Machine-learning estimates, not calculations

Compound	Symmetry	System	Theory	Remark	Result
MgO	Fm-3m	Na_Mg substitution beside Mn at a Mg site	estimated HSE06	shallow levels aren't counted	position of the -1/-2 level above the VBM 6.31 eV
cubic ZnSe	-	substitutional In on the Zn site immediately neighbouring an extra Na atom between lattice sites	ML-predicted HSE06	-	binding energy for all-neutral constituents -0.12 eV
BAs	-	Cu on interstitial sites in charge state 0, zinc-blende	ML-predicted r2SCAN	-	diffusion barrier 1.07 eV
α-Al2O3	-	C at a site normally held by Al immediately neighbouring interstitial Cu	surrogate HSE06	-	neutral-state association energy 5.49 eV